Formula; Theory; Remark; Static dielectric constant
melt-quenched amorphous (B2O3)0.366(SiO2)0.473(La2O3)0.16; ML-DFT (r2SCAN); a learned potential made the glass; 7.8
melt-quenched amorphous (SiO2)0.639(Lu2O3)0.19(Bi2O3)0.17; ML-DFT (r2SCAN); a learned potential made the glass; 11.0
melt-quenched amorphous (HfO2)0.77(BaO)0.15(SiO2)0.08; ML-DFT (r2SCAN); a learned potential made the glass; 16.1
melt-quenched amorphous Si0.93Mg0.07O1.476N0.302; ML-DFT (r2SCAN); a learned potential made the glass; 4.91
melt-quenched amorphous Al0.53Hf0.47O0.796N0.626; ML-DFT (r2SCAN); a learned potential made the glass; 16.1
amorphous Ta47Ti29Si24 oxide; ML-DFT (r2SCAN); a learned potential made the glass; 14.8
a-Ta41Mg35As24 (at.%); ML-DFT (r2SCAN); a learned potential made the glass; 17.1
melt-quenched amorphous (TiO2)0.864(Nb2O5)0.091(Bi2O3)0.045; ML-DFT (r2SCAN); a learned potential made the glass; 31.8
melt-quenched amorphous Al21Te42Se37 (at.%); ML-DFT (r2SCAN); a learned potential made the glass; 18.7
melt-quenched amorphous (HfO2)0.82(SiO2)0.11(ZrO2)0.07; ML-DFT (r2SCAN); a learned potential made the glass; 17.4
melt-quenched amorphous Ge21S79 (at.%); ML-DFT (r2SCAN); a learned potential made the glass; 5.27
melt-quenched amorphous Si0.41Al0.41Ti0.13B0.05O0.795N0.65; ML-DFT (r2SCAN); a learned potential made the glass; 9.5
melt-quenched amorphous Sr33Se46S21 (at.%); ML-DFT (r2SCAN); a learned potential made the glass; 13.7
melt-quenched amorphous Ge14As5Sb7Te74 (at.%); ML-DFT (r2SCAN); a learned potential made the glass; 32.4
melt-quenched amorphous Al0.54Sr0.19Lu0.14Hf0.13O0.813N0.438; ML-DFT (r2SCAN); a learned potential made the glass; 12.5
melt-quenched amorphous Ti19Si19N50H12 (at.%, mass density 1.827 g cm⁻³); ML-DFT (r2SCAN); a learned potential made the glass; 10.5
melt-quenched amorphous (HfO2)0.551(Al2O3)0.196(La2O3)0.152(Y2O3)0.101; ML-DFT (r2SCAN); a learned potential made the glass; 17.9
melt-quenched amorphous (Al2O3)0.456(BaO)0.4(Y2O3)0.144; ML-DFT (r2SCAN); a learned potential made the glass; 11.7
melt-quenched amorphous (WO3)0.89(SiO2)0.11; ML-DFT (r2SCAN); a learned potential made the glass; 10.6
amorphous Ta66N20La14 oxide; ML-DFT (r2SCAN); a learned potential made the glass; 18.7
melt-quenched amorphous (Al2O3)0.818(SiO2)0.182; ML-DFT (r2SCAN); a learned potential made the glass; 8.1
amorphous Ti54Hf39C7 oxide; ML-DFT (r2SCAN); a learned potential made the glass; 23.1
melt-quenched amorphous (Bi2O3)0.317(Ga2O3)0.309(PbO)0.374; ML-DFT (r2SCAN); a learned potential made the glass; 18.9
amorphous Sr37Ge37Pt26 oxide; ML-DFT (r2SCAN); a learned potential made the glass; 11.2
melt-quenched amorphous (Nb2O5)0.7(Ga2O3)0.26(In2O3)0.04; ML-DFT (r2SCAN); a learned potential made the glass; 18.0
melt-quenched amorphous B62C24N14 (at.%, mass density 2.530 g cm⁻³); ML-DFT (r2SCAN); a learned potential made the glass; 12.7
melt-quenched amorphous (SiO2)0.493(P2O5)0.239(B2O3)0.21(ZrO2)0.058; ML-DFT (r2SCAN); a learned potential made the glass; 4.45
amorphous Sb21Ga19Se56Te4; ML-DFT (r2SCAN); a learned potential made the glass; 20.9
melt-quenched amorphous Ge0.62Al0.38O1.479N0.221; ML-DFT (r2SCAN); a learned potential made the glass; 8.6
melt-quenched amorphous (Al2O3)0.491(Bi2O3)0.327(TiO2)0.182; ML-DFT (r2SCAN); a learned potential made the glass; 16.3
melt-quenched amorphous Si0.69Zn0.31O0.793N0.598; ML-DFT (r2SCAN); a learned potential made the glass; 8.0
amorphous Ge27As39Te17Se17; ML-DFT (r2SCAN); a learned potential made the glass; 17.2